ML estimates for materials that may not exist (not simulated directly).

Crystal  Space group  Functional  Plasma frequency [eV]
La₃Ru₂Zn₄  No. 12  ML-r²SCAN  2.95
Mn2PdAu  Fm-3m  ML-r²SCAN  5.54
Y2PdSb2  P4/mbm  ML-r²SCAN  2.16
Mg3MnNi4  P4/mmm  ML-r²SCAN  5.01
In₃MgTi₃  No. 166  ML-r²SCAN  1.86
Hf₃Rh₂Ti₃  No. 71  ML-r²SCAN  3.21
Zr2Fe3Ru  P63/mmc  ML-r²SCAN  2.74
Mn₄O₄Pt  No. 1  ML-r²SCAN  1.48
Ba₂Ga₃Pt₂Sn  No. 8  ML-r²SCAN  3.77
Ir₃Si₇Sr  No. 115  ML-r²SCAN  2.89
AlBPd₆Sr₂  No. 166  ML-r²SCAN  3.17
Cu₆Ni₄Pt₇Zn  No. 160  ML-r²SCAN  4.86
V2Rh3Fe3  P3m1  ML-r²SCAN  3.06
AlSr₈  No. 139  ML-r²SCAN  2.08
Ca₅La  No. 12  ML-r²SCAN  1.91
BaGaGe₂Rh  No. 119  ML-r²SCAN  3.77